Estimates for ideal, clean interfaces

cubic CoSi₂(111) on an orthorhombic Zr₂Se(010) substrate by ML-estimated r²SCAN+rVV10 -> W_sep 3.39 J/m2
tetragonal TaAs(103) on a SiO₂(100) (P4₁2₁2) substrate by ML-estimated r²SCAN+rVV10 (remark: this method failed a lab check: work of separation) -> W_sep 1.51 J/m2
bcc Mo(110) on a CsCl-type TbZn(111) substrate by ML-estimated r²SCAN+rVV10 -> W_sep 3.48 J/m2
tetragonal Ti₄O₅(001) on a cubic CsHgF₃(100) substrate by ML-estimated r²SCAN+rVV10 (remark: this method failed a lab check: work of separation) -> W_sep 3.71 J/m2